Estimates, from a fitted model

compound | ML-estimated polycrystalline Poisson's ratio
ScTaSn is 0.32
P3H5O10 is 0.25
VTi4RhC4 is 0.25
Dy2BaAl2O7 (I4/mmm) is 0.25
Ti3Si0.25Ge0.75C2 is 0.20
HfC0.8946Si0.0994 is 0.18
Er0.06Lu0.94 is 0.24
Cu3F11 is 0.24